None of the values below was calculated or measured; each is a machine-learned estimate of what the named method would yield. Some random noise has been added.

Modelling a F–H defect pair (F_i–H_i) in 2H-tungsten diselenide with surrogate HSE06, one finds that the E_bind (neutral pair from neutral constituents, energy cost of separating the pair) is 1.5 eV.
We consider Br on O's site next to S on O's site in theta-Al2O3 (C2/m), for which the surrogate HSE06 association energy (neutral pair from neutral constituents, energy cost of separating the pair) is -1.5 eV.
For the binding energy (> 0 is attractive) for neutral pair from neutral constituents for Nb on Al's site next to Te on O's site in theta-Al2O3 (C2/m), the surrogate HSE06 value is 0.5 eV.
For reference, the surrogate HSE06 E_bind (energy cost of separating the pair) for neutral defects for O-site H complexed with O-site Cl in anatase TiO₂ is about 1.6 eV.
Property: association energy for neutral pair from neutral constituents (> 0 is attractive); system: the germanium-zinc pair (Ge_{Y}–Zn_{Y}) in C-type Y2O3; surrogate HSE06 value: 4.5 eV.
We report the surrogate HSE06 binding energy of the complex for neutral pair from neutral constituents (positive = bound) for a Te–Sr defect pair (TeN–SrSi) in β-Si3N4 (P63/m) as 8.41 eV.
With the surrogate HSE06 functional, the binding energy (positive if bound) for neutral pair from neutral constituents for O on S's site next to interstitial Fe in 2H-MoS2 (P63/mmc) works out to 0.2 eV.
